# Values estimated by a neural network for real and hypothetical materials (not calculations)

Formula, Space group, Theory, Estimated electronic band gap [eV]
Ba3P2Te6, R-3c, ML-GW (G₀W₀@r2SCAN), 2.20
CsLaSb, Pnma, ML-DD-RSH-CAM with spin-orbit coupling, 0.85
GeN₈SiTh₂Zr₂, R3̄, ML-HSE06, 2.63
CaGa2GeN4, I-42m, ML-G0W0 with spin-orbit coupling, 3.25
BaF₅Ti, P1̄, ML-HSE06, 3.34
F₆PtTe, C2/c, ML-HSE06, 3.62
KS2AtO8, C2/m, ML-HSE06, 4.09
Ba₂GaInS₅, Cmc2₁, ML-HSE06, 2.65
B₃₁N₃₂Sb, Imm2, ML-HSE06+D3, 1.78
H₅IrRb₂, P1, ML-HSE06, 3.74
HO₃PtRb, P1̄, ML-HSE06, 3.23
BN₂Ti₃, Immm, ML-HSE06, 0.00